Surrogate-model predictions

Task: estimate the surrogate HSE06 result for a Si vacancy paired with interstitial Na in zinc-blende SiC.
Answer: binding energy for v_Si(-1) + Na_i(+1) + e⁻ → v_Si–Na_i(-1) 2.28 eV

Q: What does surrogate HSE06 give for Ag on Zn's site next to Mn on Zn's site in zinc-blende ZnSe?
A: The binding energy of the pair in charge state -1 is 0.14 eV.

Q: What does estimated HSE06 give for the As_O-Sr_Hf pair in monoclinic HfO2 (P21/c) (remark: shallow levels aren't counted)?
A: The thermodynamic -2/-3 level above the valence band is 3.18 eV.

Q: What does ML-HSE06 give for Ti on Mo's site next to Ti on Mo's site in bulk 2H-MoS2?
A: The binding energy (positive if they attract) (between neutral defects) is 0.12 eV.

Task: estimate the ML-predicted r2SCAN result for Pt in interstitial configuration carrying total charge 0 in BAs (zinc-blende).
Answer: migration barrier 1.22 eV

Task: estimate the ML-estimated r2SCAN result for cadmium migration by the interstitial mechanism in HfSiO4 (I41/amd) (zircon-type, charge 0).
Answer: migration barrier 0.34 eV

Task: estimate the ML-HSE06 result for Hf on Ga's site next to interstitial C in wurtzite GaN (remark: shallow levels aren't counted).
Answer: thermodynamic charge transition level (+2/+1) from the valence band 1.21 eV

Q: What does surrogate HSE06 give for the first-neighbour pair formed by Sc on the Si sublattice and Sr substituting for Si in zircon, ZrSiO4 (remark: shallow levels aren't counted)?
A: The transition level above valence band (-1/-2) is 2.36 eV.

Task: estimate the estimated r2SCAN result for mobile interstitial Cu carrying total charge -1 in Si (Fd-3m) (diamond-cubic).
Answer: migration barrier 0.48 eV

Task: estimate the estimated HSE06 result for the first-neighbour pair formed by substitutional Hf on the Al site and substitutional Be on the Al site in theta-Al2O3.
Answer: binding energy associated with Be_Al(0) + Hf_Al(+1) → Be_Al–Hf_Al(+1) 0.19 eV

Task: estimate the estimated HSE06 result for Sr substituting for Zr paired with La substituting for Zr at nearest-neighbour distance in Hf0.5Zr0.5O2 in hafnia's polar orthorhombic form, with Hf and Zr in alternate (001) planes (remark: shallow levels aren't counted).
Answer: energy of the +1/0 transition above the valence band top 0.6 eV

Task: estimate the ML-predicted r2SCAN result for niobium hopping via vacancies in Sc2O3 (Ia-3) (bixbyite, on Sc's site, paired with a vacancy of Sc, charge -1).
Answer: activation energy for migration 3.31 eV

Q: What does ML-estimated HSE06 give for Re on Si's site next to interstitial F in alpha-quartz SiO2 (P3221) (remark: shallow levels aren't counted)?
A: The transition level for 0/-1 relative to the VBM is 5.53 eV.

Q: What does estimated r2SCAN give for Pd migration by the interstitial mechanism in In2O3 (Ia-3) (bixbyite, charge 0)?
A: The migration enthalpy is 0.75 eV.

Task: estimate the surrogate HSE06 result for an interstitial H atom with a single Nb atom replacing Al as its nearest neighbour in wurtzite AlN.
Answer: association energy for Nb_Al(+2) + H_i(-1) → Nb_Al–H_i(+1) 2.27 eV

Task: estimate the ML-estimated HSE06 result for the Hf-on-Al substitution paired with substitutional Te on the As site at nearest-neighbour distance in zinc-blende AlAs (F-43m).
Answer: complex binding energy for total charge 0 0.36 eV

Task: estimate the surrogate HSE06 result for a nearest-neighbor pair of a Mn_i interstitial and a Zr_Si substitution in orthorhombic Si2N2O.
Answer: binding energy with the Fermi level at mid-gap 0.67 eV

Task: estimate the ML-HSE06 result for a complex of B at a W site and Li on the W site in tungstenite (WS2) (P63/mmc) (remark: shallow levels aren't counted).
Answer: transition level above valence band (-1/-2) 0.71 eV

Q: What does ML-predicted HSE06 give for the V_O-Li_i pair in monoclinic ZrO2 (P21/c) (remark: shallow levels aren't counted)?
A: The thermodynamic charge transition level (0/-1) from the valence band is 5.04 eV.

Q: What does ML-HSE06 give for the Y_Si substitutional defect in the first coordination shell of one Br atom in place of a host N atom in β-Si3N4 (remark: shallow levels aren't counted)?
A: The +1/-1 ionization level above the VBM is 3.94 eV.

Q: What does ML-predicted HSE06 give for substitutional Ta on the Ga site immediately neighbouring a vacancy left by a missing Ga atom in β-Ga2O3?
A: The binding energy of the complex formed via Ta_Ga(+2) + v_Ga(-2) → Ta_Ga–v_Ga(0) is 2.13 eV.

Q: What does ML-estimated HSE06 give for substitutional lithium on the gallium sublattice next to interstitial nitrogen in CuAu-I ordered InGaAs2 (an ordered alloy)?
A: The energy lowering upon pairing, Li_Ga(-1) + N_i(+1) → Li_Ga–N_i(0) is 1.25 eV.

Task: estimate the surrogate HSE06 result for a Mg_Zn substitution next to a Na_Zn substitution in InGaZnO4 (P2/m) (an ordered alloy) (remark: shallow levels aren't counted).
Answer: transition level above valence band (0/-1) 0.42 eV

Task: estimate the estimated HSE06 result for the first-neighbour pair formed by the F interstitial and the Na_i defect in wurtzite ZnO (remark: shallow levels aren't counted).
Answer: ε(+1/0) − E_V 0.18 eV

Q: What does estimated HSE06 give for Y on Ti's site next to interstitial vanadium (V, which isn't a vacancy) in anatase TiO2 (I41/amd)?
A: The binding energy E_b ((Y_Ti-vanadium_i)[0] formed from Y_Ti[-] + vanadium_i[+], energy released on pairing) is 0.24 eV.

Task: estimate the ML-estimated HSE06 result for the nearest-neighbour configuration of the F-on-P substitution and Re substituting for Ga in zinc-blende GaP (remark: shallow levels aren't counted).
Answer: position of the -1/-2 level above the VBM 1.95 eV

Q: What does estimated r2SCAN give for Pd_i carrying total charge +1 in CaF2 (Fm-3m) (fluorite-type)?
A: The long-range migration barrier is 1.62 eV.

Task: estimate the ML-predicted HSE06 result for the As_Ga-Ge_Ga complex in zinc-blende GaAs.
Answer: energy lowering upon pairing, As_Ga(+2) + Ge_Ga(+1) → As_Ga–Ge_Ga(+3) -0.57 eV

Task: estimate the ML-estimated HSE06 result for a nearest-neighbor pair of F in place of one P atom and a F_P substitution in zinc-blende InP (F-43m) (remark: shallow levels aren't counted).
Answer: transition level below conduction band (+2/+1) 0.31 eV

Task: estimate the ML-predicted HSE06 result for one Ru atom in place of a host C atom immediately neighbouring the B-on-C substitution in diamond.
Answer: neutral binding energy 4.77 eV

Q: What does ML-estimated HSE06 give for a V_Ge vacancy paired with an extra, interstitial Ni atom in rutile GeO2 (P42/mnm) (remark: shallow levels aren't counted)?
A: The ε(+2/+1) − E_V is 0.35 eV.

Task: estimate the surrogate r2SCAN result for the Cl_N–V_N complex carrying total charge -1 in BN (hexagonal).
Answer: energy barrier for diffusion (excluding formation) 5.53 eV